# Estimates from a network trained on simulations for known or invented materials (not simulated directly)

At the ML-DFT-r2SCAN level, W$_2$Cr$_2$O$_9$ (Pmmn, No. 59) shows a mean phonon frequency of 413 cm-1.

At the ML-DFT-r2SCAN level, TmLiO$_2$ (P2$_1$/c, No. 14) (at 300 K) shows a lattice thermal diffusivity of 2.5 mm²/s.

According to ML-DFT-HSE06, MnZr$_2$Pb$_3$O$_{12}$ (Pc, No. 7) has an estimated least direct gap of 2.4 eV.

At the ML-r²SCAN+U level, CeOF (P4/nmm) (at 300 K) shows a tunnelling percent of conductivity of 4.